Surrogate-model predictions

ML-predicted r2SCAN+rVV10 predicts that a trigonal Ta2C (0001)/trigonal Mg3Nb6O11 (0001) stack (remark: this method failed a lab check: work of separation) has a work of separation (WoS) of 1.6 J m-2. ML-predicted r2SCAN+rVV10 predicts that a monoclinic CoGe (110)/rhombohedral HgIn (10-14) stack has a work of separation (WoS) of 2.2 J m-2. ML-predicted r2SCAN+rVV10 gives an orthorhombic TaB (010)/cubic ZnAl2S4 (100) stack (remark: this method failed a lab check: work of separation) a work of separation (WoS) of 2.7 J m-2. ML-predicted r2SCAN+rVV10 predicts that a monoclinic Ir4Si5 (001)/orthorhombic Mo2C (101) stack has a work of separation (WoS) of 4.6 J m-2. ML-predicted r2SCAN+rVV10 predicts that a cubic Ni (111)/cubic ZrC (100) stack has a work of separation (WoS) of 2.9 J m-2. ML-predicted r2SCAN+rVV10 gives Cu (111) on top of CdF2 (111) (fluorite structure) (remark: this method failed a lab check: a work of adhesion's change between two substrates) an interfacial cleavage energy of 0.8 J m-2. ML-predicted r2SCAN+rVV10 predicts that an orthorhombic WTe2 (001)/orthorhombic Ti6Ge5 (011) stack has a work of separation (WoS) of 1.3 J m-2. ML-predicted r2SCAN+rVV10 gives a cubic CoAl (110)/hexagonal TlInS2 (0001) stack (remark: this method failed a lab check: work of separation) a work of separation (WoS) of 0.7 J m-2. ML-predicted r2SCAN+rVV10 gives a rhombohedral Ti8C5 (01-12)/tetragonal CdZnTe2 (112) [zincblende (110)] stack (remark: this method failed a lab check: work of separation) a work of separation (WoS) of 1.5 J m-2. ML-predicted r2SCAN+rVV10 predicts that a cubic Nb (110)/orthorhombic Ru2Si (010) stack has a work of separation (WoS) of 5 J m-2. ML-predicted r2SCAN+rVV10 predicts that a cubic PtAl (111)/cubic Au (100) stack has a work of separation (WoS) of 2.9 J m-2. ML-predicted r2SCAN+rVV10 predicts that a cubic Pd (111)/cubic AlAs (111)B stack (remark: this method failed a lab check: work of separation) has a work of separation (WoS) of 2.9 J m-2. ML-predicted r2SCAN+rVV10 predicts that a cubic Li2Se (110)/rhombohedral MgTiO3 (10-14) stack has a work of separation (WoS) of 0.6 J m-2. ML-predicted r2SCAN+rVV10 predicts that La (001) on top of CeO2 (111) (fluorite structure) (remark: this method failed a lab check: a work of adhesion's change between two substrates) has an interfacial cleavage energy of 2.4 J m-2. ML-predicted r2SCAN+rVV10 gives an orthorhombic PdP2O6 (010)/orthorhombic BaTiO3 (100) stack a work of separation (WoS) of 0.9 J m-2. ML-predicted r2SCAN+rVV10 predicts that a cubic LaBi (100)/tetragonal IrO2 (110) stack has a work of separation (WoS) of 2.8 J m-2. ML-predicted r2SCAN+rVV10 gives a hexagonal YGa2 (0001)/orthorhombic V2MoO8 (010) stack (remark: this method failed a lab check: work of separation) a work of separation (WoS) of 5.3 J m-2. ML-predicted r2SCAN+rVV10 predicts that a TaN (11-20) [P-6m2]/cubic CuBr (110) stack (remark: this method failed a lab check: work of separation) has a work of separation (WoS) of 1.7 J m-2. ML-predicted r2SCAN+rVV10 gives TiAl(101) on VSi-ended V3Si(001) (A15 structure) (remark: this method has passed no lab check, and failed one on pairs that react) an interfacial cleavage energy of 4.2 J m-2. ML-predicted r2SCAN+rVV10 predicts that Ca(001) on Mo2N(001) (anti-anatase structure) (remark: this method has passed no lab check, and failed one on pairs that react) has an interfacial cleavage energy of 1.8 J m-2. ML-predicted r2SCAN+rVV10 predicts that Pd (001) on top of MgF2 (110) (rutile structure) (remark: this method failed a lab check: a work of adhesion's change between two substrates) has an interfacial cleavage energy of 0.6 J m-2. ML-predicted r2SCAN+rVV10 gives an orthorhombic TiSi (210)/cubic LiTl (100) stack a work of separation (WoS) of 1.5 J m-2. ML-predicted r2SCAN+rVV10 gives a tetragonal TaRu (101)/cubic Fe3O4 (100) stack a work of separation (WoS) of 3.4 J m-2. ML-predicted r2SCAN+rVV10 predicts that a monoclinic Ag2ZnSiS4 (010)/orthorhombic YCuS2 (001) stack has a work of separation (WoS) of 0.5 J m-2. ML-predicted r2SCAN+rVV10 predicts that a hexagonal Ti (10-10)/trigonal Sc2C (0001) stack has a work of separation (WoS) of 2.9 J m-2. ML-predicted r2SCAN+rVV10 predicts that a cubic Au (110)/cubic LiZn (110) stack has a work of separation (WoS) of 2.7 J m-2. ML-predicted r2SCAN+rVV10 gives a cubic TbZn (100)/cubic TmAu (110) stack a work of separation (WoS) of 2.4 J m-2. ML-predicted r2SCAN+rVV10 predicts that Pnma Ru2Si(001) on Pm-3n Nb3Sn(100) has a work of separation (WoS) of 4.6 J m-2. ML-predicted r2SCAN+rVV10 predicts that I4/mcm Nb5Ge3(101) on P-3m1 Cs2PtC2(10-10) (remark: this method failed a lab check: work of separation) has a work of separation (WoS) of 0.9 J m-2. ML-predicted r2SCAN+rVV10 gives a tetragonal SnO2 (110)/tetragonal TeO2 (100) stack a work of separation (WoS) of 0.7 J m-2. ML-predicted r2SCAN+rVV10 gives a hexagonal PtSn (10-10)/cubic CaS (100) stack (remark: this method failed a lab check: work of separation) a work of separation (WoS) of 0.8 J m-2. ML-predicted r2SCAN+rVV10 predicts that a cubic Nb3Au (110)/cubic ZrMo2 (110) stack has a work of separation (WoS) of 5.6 J m-2.